Approximate values from a learned model for real and hypothetical materials (not simulated directly)

Task: estimate the ML-r2SCAN meta-GGA result for Os4CFe3 (space group Pm, monoclinic).
Answer: solar absorptance αs (opaque) 36 %

Task: estimate the ML-r2SCAN meta-GGA result for HfVNi2 (space group P4/mmm, tetragonal).
Answer: solar absorptance αs (opaque) 42 %

Q: What does ML-r2SCAN meta-GGA give for TaAlPt2 (space group P4/mmm, tetragonal)?
A: The solar absorptance αs (opaque) is 38 %.

Task: estimate the ML-r2SCAN meta-GGA result for Zr2GeC (space group R-3m, rhombohedral).
Answer: solar absorptance αs (opaque) 45 %